Estimated by a model fitted to DFT

rutile TiO2, Ta interstitial, q = +5 / ML-predicted r2SCAN / migration barrier: 1.38 eV
SiC in P63mc, vacancy-mediated Ru diffusion, 4H, on Si's site, paired with a vacancy of Si, charge +2 / ML-predicted r2SCAN / rate-limiting migration barrier: 5.51 eV